Surrogate-model predictions

Task: estimate the surrogate r²SCAN+rVV10 result for the Cu3Sn(001)/BaPdS2(110) interface (remark: this method failed a lab check: work of separation).
Answer: interfacial work of separation 0.86 J/m2

Task: estimate the surrogate r²SCAN+rVV10 result for Ba(110) on La-ended La2SiO5(010) (X1 oxyorthosilicate structure) (remark: this method failed a lab check: a work of adhesion's change between two substrates).
Answer: interfacial work of separation 0.78 J/m2

Task: estimate the surrogate r²SCAN+rVV10 result for Cmcm ScGe(010) on Cmcm Sr2Ta2O7(010) (remark: this method failed a lab check: work of separation).
Answer: interfacial work of separation 1.53 J/m2

Q: What does surrogate r²SCAN+rVV10 give for the CaAl4O7(100)/MgF2(101) interface?
A: The interfacial work of separation is 0.98 J/m2.

Q: What does surrogate r²SCAN+rVV10 give for the InGaP2(001) [zincblende (100)]/Cu2HgGeS4(001) interface?
A: The interfacial work of separation is 1.25 J/m2.

Q: What does surrogate r²SCAN+rVV10 give for the NdCd(110)/NaMgF3(010) interface (remark: this method failed a lab check: work of separation)?
A: The interfacial work of separation is 0.73 J/m2.

Q: What does surrogate r²SCAN+rVV10 give for the MoB2(01-12)/Ti2InN(0001) interface?
A: The interfacial work of separation is 4.39 J/m2.

Task: estimate the surrogate r²SCAN+rVV10 result for the LiTl(110)/Rb2P3(001) interface (remark: this method failed a lab check: work of separation).
Answer: interfacial work of separation 0.28 J/m2